Estimated by a model fitted to DFT

According to surrogate r2SCAN+rVV10, Nb-terminated Nb2AlC(0001) with an aluminum(001) overlayer (remark: this method has passed no lab check, and failed one on pairs that react) has a work of separation W_sep of 4.34 J m⁻².

According to surrogate r2SCAN+rVV10, Pm-3m SrHg(100) on Pm-3m ThRh3(100) has a work of separation W_sep of 3.37 J m⁻².

According to surrogate r2SCAN+rVV10, dinickel germanide (001) (Pnma) on a NaRhO2(10-14) (R-3m) substrate (remark: this method failed a lab check: work of separation) has a work of separation W_sep of 2.07 J m⁻².

At the surrogate r2SCAN+rVV10 level, tungsten(110) (Im-3m) on a zinc metatitanate (10-14) (R-3) substrate (remark: this method failed a lab check: work of separation) shows a work of separation W_sep of 2.15 J m⁻².

According to surrogate r2SCAN+rVV10, Zr5Si3(10-10) (P6_3/mcm) on a BaMoO3(110) (Pm-3m) substrate has a work of separation W_sep of 2.7 J m⁻².

At the surrogate r2SCAN+rVV10 level, rubidium hexachlorostannate (100) (Fm-3m) on a Si2CN4(100) (Aea2) substrate shows a work of separation W_sep of 0.33 J m⁻².

At the surrogate r2SCAN+rVV10 level, barium sulfide (100) (Fm-3m) on a HfPdSn(100) (F-43m) substrate shows a work of separation W_sep of 1.4 J m⁻².

According to surrogate r2SCAN+rVV10, tantalum hemicarbide (0001) (P-3m1) on a potassium selenide (110) (Fm-3m) substrate (remark: this method failed a lab check: work of separation) has a work of separation W_sep of 1.16 J m⁻².

At the surrogate r2SCAN+rVV10 level, dysprosium dihydride (111) (Fm-3m) on a nickel disilicide (110) (Fm-3m) substrate shows a work of separation W_sep of 2.05 J m⁻².

According to surrogate r2SCAN+rVV10, PrPt2(100) (Fd-3m) on a barium tungstate (001) (I4_1/a) substrate (remark: this method failed a lab check: work of separation) has a work of separation W_sep of 1.3 J m⁻².

At the surrogate r2SCAN+rVV10 level, tin(110) (I4_1/amd) on a pentatantalum trisilicide (110) (I4/mcm) substrate shows a work of separation W_sep of 2.92 J m⁻².

According to surrogate r2SCAN+rVV10, nickel monosilicide (111) (Pnma) on an InGaSb2(001) (P-4m2) [zincblende (100)] substrate (remark: this method failed a lab check: work of separation) has a work of separation W_sep of 1.74 J m⁻².

According to surrogate r2SCAN+rVV10, iridium oxide (100) (P4_2/mnm) on a cobalt(II,III) oxide (110) (Fd-3m) substrate (remark: this method failed a lab check: work of separation) has a work of separation W_sep of 2.46 J m⁻².

At the surrogate r2SCAN+rVV10 level, BaAg5(0001) (P6/mmm) on a TaNi2(001) (I4/mmm) substrate shows a work of separation W_sep of 2.88 J m⁻².

At the surrogate r2SCAN+rVV10 level, hafnium carbide (100) (Fm-3m) on a copper selenophosphate (110) (Pmn2_1) substrate (remark: this method failed a lab check: work of separation) shows a work of separation W_sep of 1.15 J m⁻².

At the surrogate r2SCAN+rVV10 level, Pm-3m TiRu(110) on R-3 CaPdF6(01-12) (remark: this method failed a lab check: work of separation) shows a work of separation W_sep of 4.43 J m⁻².